{"formula": "amorphous Ba0.55B0.3Zr0.15O1.3", "xc": "ML-r²SCAN+rVV10", "remark": "a learned potential made the glass", "density [g/cm^3]": 4.83}
{"formula": "Rh (111)/LiNbO3 (11−20) stack", "xc": "ML-r²SCAN+rVV10 with HSE06 band edges", "Schottky barrier Φn [eV]": 1.37}
{"formula": "Si12H8O2Se", "sg": "P-43m, cubic", "xc": "ML-r²SCAN+rVV10", "electron effective mass [m0]": 0.63}
{"formula": "In0.4375Ga0.5625Sb–In0.375Al0.625As0.9375Sb0.0625 heterointerface on In0.35Ga0.65As(001)", "xc": "ML-HSE06+SOC", "remark": "this method failed a lab check", "conduction band offset of In0.375Al0.625As0.9375Sb0.0625 with respect to In0.4375Ga0.5625Sb [eV]": 0.10}
{"formula": "Ga15Co", "sg": "Pnma, orthorhombic", "xc": "ML-GGA-PBEsol", "electrical resistivity at 300 K [μΩ·cm]": 38.9}
{"formula": "ScNiSi deposited on AlGaN2 (000-1)", "xc": "ML-r²SCAN with HSE06 band edges", "remark": "this method failed a lab check", "Schottky barrier Φn [eV]": 1.86}
{"formula": "Al0.5Ga0.5Sb–In0.75Al0.25As0.8125Sb0.1875 heterointerface on GaSb(001)", "xc": "ML-HSE06+SOC", "remark": "this method failed a lab check", "valence band offset of Al0.5Ga0.5Sb with respect to In0.75Al0.25As0.8125Sb0.1875 [eV]": 0.31}
{"formula": "Na (110)/Ti-terminated TiB2 (0001) stack", "xc": "ML-r²SCAN+rVV10", "remark": "this method failed a lab check", "W_sep [J m-2]": 1.44}
{"formula": "B (10-11) on top of CuGaSe2 (103)", "xc": "ML-r²SCAN+rVV10", "remark": "this method failed a lab check", "W_sep [J m-2]": 2.26}
{"formula": "CuMg(OH)3Cl", "sg": "P21/m", "case": "(001) surface, from the bulk band edges", "xc": "ML-r²SCAN+rVV10", "ionisation energy [eV]": 5.66}
{"formula": "B15AsN16", "sg": "C2, monoclinic", "xc": "ML-HSE06+D3", "predicted band-gap energy [eV]": 3.25}
{"formula": "MoGe2N4", "sg": "P6_3/mmc, hexagonal", "case": "neutral N vacancy, nitrogen-rich environment", "xc": "ML-r2SCAN meta-GGA", "E_f [eV]": 2.65}
{"formula": "largely disordered GaSb on amorphous Al2O3", "xc": "ML-r2SCAN meta-GGA", "remark": "a learned potential made the glass", "ideal work of separation with unrelaxed surfaces [J m-2]": 0.84}
{"formula": "WTe2 (tungsten telluride)", "sg": "P6_3/mmc, hexagonal", "case": "Zr on the W site", "xc": "ML-HSE06 hybrid DFT", "remark": "further charges may be stable", "(+1/0) charge transition level above the VBM [eV]": 0.11}
{"formula": "Sr18Cu7Ag4Bi3Au6", "sg": "C2/m, monoclinic", "xc": "ML-r2SCAN meta-GGA", "ωp [eV]": 1.90}
{"formula": "La3LuO6", "sg": "R-3, rhombohedral", "xc": "ML-r2SCAN meta-GGA", "predicted band-gap energy [eV]": 4.27}
{"formula": "β-Al1.5In0.5O3–β-AlIn0.5Ga0.5O3 heterointerface on β-Ga2O3(−201)", "xc": "an ML model of a dielectric-dependent hybrid+SOC", "remark": "this method failed a lab check", "conduction band offset of β-AlIn0.5Ga0.5O3 with respect to β-Al1.5In0.5O3 [eV]": -0.71}
{"formula": "RaSr2Sb2", "sg": "P-3m1, trigonal", "xc": "ML-r²SCAN+rVV10", "electron effective mass [m0]": 0.56}
{"formula": "In0.5625Ga0.4375As0.9375P0.0625–In0.1875Al0.8125As0.75Sb0.25 heterointerface on InAs0.625P0.375(110)", "xc": "ML-HSE06+SOC", "remark": "this method failed a lab check", "valence band offset of In0.5625Ga0.4375As0.9375P0.0625 with respect to In0.1875Al0.8125As0.75Sb0.25 [eV]": 0.09}
{"formula": "C3H6ClNO", "sg": "P2_1/c, monoclinic", "xc": "ML-HSE06 hybrid DFT", "predicted band-gap energy [eV]": 6.05}
{"formula": "Cu2ZnSiTeS3", "sg": "Cm, monoclinic", "case": "C on the S site, growth conditions giving the lowest defect formation energy", "xc": "ML-r²SCAN+rVV10 with HSE06 band edges", "remark": "further charges may be stable", "ΔHf (EF = E_VBM + Eg/2) [eV]": 2.74}
{"formula": "Cs3GaTe3", "sg": "C2/m, monoclinic", "case": "Cs vacancy", "xc": "ML-HSE06 hybrid DFT", "remark": "further charges may be stable", "(0/-1) charge transition level above the VBM [eV]": 0.53}
{"formula": "Ra2Sc2O5", "sg": "P4/mmm", "case": "at 300 K", "xc": "ML-r2SCAN meta-GGA", "lattice thermal conductivity κl in the absence of isotopic disorder [W/(m·K)]": 3.6}
{"formula": "ScTa2C3 (10-14) surface", "sg": "P6_3/mmc, hexagonal", "xc": "ML-GGA-PBEsol", "surface formation energy [J m-2]": 2.77}
{"formula": "V4Zn2GePtO16 (0 1 0) surface", "sg": "P2_1/m, monoclinic", "case": "from the bulk band edges", "xc": "ML-r2SCAN meta-GGA", "ionisation energy [eV]": 7.76}
{"formula": "La", "sg": "P63/mmc", "case": "dilute Ir solute", "xc": "ML-r2SCAN meta-GGA", "solution energy relative to the elemental solute [eV]": -0.82}
{"formula": "CaAcAl3O7", "sg": "P2_1, monoclinic", "xc": "ML-r2SCAN meta-GGA", "bulk modulus B0 [GPa]": 108}
{"formula": "amorphous In0.81Pb0.19O1.41", "xc": "ML-r²SCAN+rVV10", "remark": "a learned potential made the glass", "E_form [eV atom⁻¹]": -1.74}
{"formula": "cubic C (111) on top of Zn2SnO4 (001) [spinel (100)]", "xc": "ML-r²SCAN+rVV10", "remark": "this method failed a lab check", "W_sep [J m-2]": 2.39}
{"formula": "Ag2MgBr4", "sg": "R-3", "xc": "ML-r2SCAN meta-GGA", "r2SCAN-calculated ε_inf": 3.58}
{"formula": "ScNi2Ga on GaAs(001)", "xc": "ML-r2SCAN meta-GGA", "interface energy E_int [J m-2]": 0.20}
{"formula": "TaCu3", "sg": "P63/mmc", "xc": "ML-r2SCAN meta-GGA", "predicted band-gap energy [eV]": 0.00}